Approximate values: calculated results with some random noise added.

The approximate r2SCAN result for the lowest energy found relative to the nearest pair (charge -2, 4.33 Å apart) of the Ga(Ge)–N(O) complex in argutite (germanium oxide) is -0.4 eV.
What does approximate r2SCAN give for the lowest energy found relative to the nearest pair (charge -3, 4.48 Å apart) of the C(O)–Ga(Hf) complex in HZO (HfZrO4) (Pc, ordered alloy structure)? 0.37 eV.
Based on approximate r2SCAN, the lowest energy found relative to the nearest pair (charge -1, 4.05 Å apart) for the C(O)–Ta(Zr) complex in monoclinic zirconium oxide (P2_1/c) is estimated at 1.03 eV.
Modelling the F(O)–F(O) complex in beta-gallia (C2/m) with approximate r2SCAN, one finds that the lowest energy found relative to the nearest pair (charge +2, 3.92 Å apart) is about -0.08 eV.
The predicted lowest energy found relative to the nearest pair (charge +2, 4.97 Å apart) for the F(O)–Zr(Y) complex in cubic yttrium(III) oxide, using approximate r2SCAN, is -0.18 eV.
For the Y(Ti)–v(O) complex in anatase titania (I4_1/amd) (remark: Y_Ti–v_O(+1) is lower with its parts further apart), we find the approximate r2SCAN lowest energy found relative to the nearest pair (charge +1, 3.87 Å apart) to be about 0.21 eV.
The approximate r2SCAN data give the lowest energy found relative to the nearest pair (charge +4, 4.54 Å apart) for the C(Ga)–v(N) complex in wurtzite gallium(III) nitride (P6_3mc) (remark: C_Ga–v_N can rearrange into a lower defect) as about 1.8 eV.
Applied to Al on Si's site next to As on Si's site in diamond cubic Si (Fd-3m), approximate r2SCAN gives the lowest energy found relative to the nearest pair (charge 0, 5.45 Å apart) as 0.48 eV.
Note that the approximate r2SCAN lowest energy found relative to the nearest pair (charge 0, 4.71 Å apart) for the In(Ge)–Sb(Ge) complex in diamond-cubic germanium is 0.29 eV.
In the approximate r2SCAN description of the As(N)–v(Ga) complex in hexagonal gallium(III) nitride (remark: As_N–v_Ga can rearrange into a lower defect), the lowest energy found relative to the nearest pair (charge -3, 3.74 Å apart) is about 1.80 eV.
Note on the v(O)–v(O) complex in bixbyite scandium(III) oxide: lowest energy found relative to the nearest pair (charge +4, 4.48 Å apart) with approximate r2SCAN is 0.00 eV.
Note that the approximate r2SCAN lowest energy found relative to the nearest pair (charge 0, 5.45 Å apart) for the Pt(Si)–Te(Si) complex in diamond cubic silicon (Fd-3m) is about 1.13 eV.
